Q: What does ML-r2SCAN + SOC give for In2SnO4 in Pbca?
A: The spin-orbit-induced spin splitting in the valence band is 0.0 meV.

Task: estimate the ML-r2SCAN + SOC result for Fr3Rb2KBr6 in C2/m.
Answer: conduction-band spin-splitting coefficient α 0.000 eV Å

Q: What does ML-r²SCAN give for tetragonal Sr₂Zn₃MgAl₄ in No. 115?
A: The density of states at the Fermi level is 0.40 per eV per atom.

Q: What does ML-r²SCAN give for Y2La5Ga5 in Pmmm?
A: The negative of the ratio of the real to the imaginary part of the permittivity at 633 nm is 0.1.